Estimated by a model fitted to DFT

Task: estimate the estimated r2SCAN+rVV10 result for the AgCuS(001) [Cmcm]/GaSe(0001) [P-6m2] interface.
Answer: work of separation 0.24 J/m²

Task: estimate the estimated r2SCAN+rVV10 result for I-42d CuInSe2(110) on Pnma Sb2Se3(100).
Answer: work of separation 0.32 J/m²

Task: estimate the estimated r2SCAN+rVV10 result for the TaIr3(110) [Pm-3m]/TlErS2(0001) [R-3m] interface (remark: this method failed a lab check: work of separation).
Answer: work of separation 1.29 J/m²

Q: What does estimated r2SCAN+rVV10 give for P-6m2 WN(10-10) on P63/mmc Ho(10-10)?
A: The work of separation is 3.49 J/m².